Surrogate-model predictions

Crystal & Functional & Remark & Work of separation [J/m²] \\
\hline
CuGaSe2(101) with a RhTe(10-10) overlayer & ML-r²SCAN+rVV10 & this method failed a lab check: work of separation & 0.43 \\
β-W(111) with a FePt(101) overlayer & ML-r²SCAN+rVV10 & - & 4.75 \\
Na2PtO2(011) with an YN(100) overlayer & ML-r²SCAN+rVV10 & - & 0.48 \\
Fm-3m Pt(110) on Im-3m Ta(100) & ML-r²SCAN+rVV10 & - & 6.36 \\